Approximate values: calculated results with some random noise added.

For a Fe₃Ni gate on HfO₂ (remark: a learned potential made the glass), the approximate r²SCAN work of separation W_sep without relaxation is 1.9 J/m^2.
What does approximate r2SCAN+rVV10 give for the ideal work of separation (unrelaxed) of Pt(100)/1L-MoSe₂? about 1.46 J/m^2.
Method: approximate r²SCAN; property: work of separation W_sep without relaxation; structure: a crystalline Ti₃ZrC₄ gate on ZrO₂, with 4.5 O/nm² at the interface (remark: a learned potential made the glass); value: 4.08 J/m^2.
Method: approximate r2SCAN+rVV10; property: ideal work of separation (unrelaxed); structure: Ir(110)/1L-TiS₃ (remark: the sheet didn't stay whole); value: about 2.80 J/m^2.
Evaluating the ideal work of separation (unrelaxed) for Ag(100)/1L-MoTe₂ with approximate r2SCAN+rVV10 gives about 0.64 J/m^2.
We report the approximate r2SCAN+rVV10 ideal work of separation (unrelaxed) for Zr(0001)/1L-MoTe₂ as about 1.4 J/m^2.
The work of separation W_sep without relaxation that approximate r²SCAN assigns to a crystalline Ti gate on Al₂O₃, with 4.5 O/nm² at the interface (remark: a learned potential made the glass) is 3.00 J/m^2.
The approximate r2SCAN+rVV10 result for the ideal work of separation (unrelaxed) of Sn(101)/1L-SnS₂ is 0.03 J/m^2.
Checked the approximate r²SCAN work of separation W_sep without relaxation for a crystalline TiVC₂ gate on ZrO₂, with 7 O/nm² at the interface (remark: a learned potential made the glass) and got about 2.79 J/m^2.
Density functional theory with approximate r²SCAN puts the work of separation W_sep without relaxation for crystalline AgCd on amorphous HfSiO4 (remark: a learned potential made the glass) at about 0.34 J/m^2.
With exchange and correlation described by approximate r2SCAN+rVV10, the ideal work of separation (unrelaxed) for monolayer h-BN on TaC(100) is about 0.08 J/m^2.
For the work of separation W_sep without relaxation for Y3Ga on amorphous HfO2 (remark: a learned potential made the glass), the approximate r²SCAN value is about 3.8 J/m^2.
The ideal work of separation (unrelaxed) that approximate r2SCAN+rVV10 assigns to RuAl(110)/1L-MoSSe (Se side down) is 1.1 J/m^2.
Density functional theory with approximate r²SCAN puts the work of separation W_sep without relaxation for a MnTa gate on SiO₂ (remark: a learned potential made the glass) at about 2.82 J/m^2.
Q: What is the approximate r2SCAN+rVV10 ideal work of separation (unrelaxed) for Os(0001)/1L-GaTe? A: about 1.21 J/m^2.
The entry for monolayer SnS on Pt(111) (remark: the sheet didn't stay whole) records the approximate r2SCAN+rVV10 ideal work of separation (unrelaxed) as about 1.9 J/m^2.
In the approximate r²SCAN description of a largely disordered Ca₃Ba gate on HfO₂, with 2 O/nm² at the interface (remark: a learned potential made the glass), the work of separation W_sep without relaxation is about 3.09 J/m^2.
